| Compound | Symmetry | Functional | Predicted energy band gap [eV] |
|---|---|---|---|
| trigonal ordered Cd₀.₅Hg₀.₅Se | P-3m1 | ML-vdW-DF3-opt2 | 0.00 |